Machine-learning estimates, not calculations

cubic Laves phase YRh2(100) grown on hexagonal V2AlC(0001) was studied in ML-estimated r²SCAN+rVV10, where its work of separation equals 4.13 J/m².
Within ML-estimated r²SCAN+rVV10, L12 ThRh3(100) grown on orthorhombic Sc2Te3(001) (remark: this method failed a lab check: work of separation) is found to have a work of separation of 2.44 J/m².